crystal & space group & theory & E$_{form}$ [eV atom⁻¹] \\
\hline
In$_{3}$Pd$_{2}$Ca & P4/mmm, no. 123 & ML-r2SCAN & -0.58 \\
Lu4Zn2Fe11Si9 & P-4m2 & ML-r2SCAN & -0.39 \\
Bi$_{5}$Sn$_{2}$Ba$_{4}$ & I4/mmm, no. 139 & ML-r²SCAN+rVV10 & -0.77 \\
Pb$_{2}$LiNa$_{3}$O$_{6}$ & C2/m, no. 12 & ML-r2SCAN & -1.49 \\
Pt$_{6}$Cu$_{4}$Ta$_{7}$La$_{3}$ & C2/c, no. 15 & ML-r2SCAN & -0.55 \\
PdAl$_{2}$Pt & P4/mmm, no. 123 & ML-r2SCAN & -0.94 \\
Mg8Zn8Ge16SbAs31 & P1 & ML-r²SCANh & -0.29 \\
InPt$_{2}$BaSb & P2$_{1}$/m, no. 11 & ML-r2SCAN & -0.87 \\
Cr$_{4}$Mo$_{5}$V & P4/m, no. 83 & ML-r2SCAN & 0.09 \\
Zr$_{16}$Fe$_{15}$SrO$_{48}$ & Imm2, no. 44 & ML-HSE06 & -2.75 \\
Sr2Mn2S4Te & Pnma & ML-r2SCAN & -1.49 \\
HgSb$_{3}$OSe$_{4}$F & C2/m, no. 12 & ML-HSE06+D3 & -0.64 \\
V$_{3}$TiSe$_{8}$ & C2/m, no. 12 & ML-r²SCAN+rVV10 & -0.93 \\
In$_{8}$PtAg$_{2}$ & P4/mmm, no. 123 & ML-r2SCAN & -0.13 \\
La$_{8}$As$_{3}$P$_{3}$N & P-1, no. 2 & ML-PBEsol & -1.46 \\
Ga$_{3}$CuO$_{6}$ & P2$_{1}$/m, no. 11 & ML-r2SCAN & -1.68 \\
W$_{5}$Zn$_{4}$CuBa$_{10}$O$_{30}$ & P-1, no. 2 & ML-r²SCAN+U & -2.68 \\
Ag5PdTe6 & C2/m & ML-r2SCAN & -0.08 \\
IrTi$_{6}$N & C2/m, no. 12 & ML-r²SCAN+rVV10 & -0.84 \\
Zn$_{3}$AgMg$_{2}$ & R-3m, no. 166 & ML-r2SCAN & -0.16 \\
YInO$_{3}$ & P-3c1, no. 165 & ML-r2SCAN & -2.82 \\
Cr$_{4}$TiZr & F-43m, no. 216 & ML-r2SCAN & 0.18 \\
Rh$_{2}$VCa$_{2}$ & Immm, no. 71 & ML-r2SCAN & -0.37 \\
Fe$_{10}$Na$_{5}$As$_{6}$P$_{4}$H$_{5}$O$_{40}$ & C2/c, no. 15 & ML-r²SCAN+U & -1.83 \\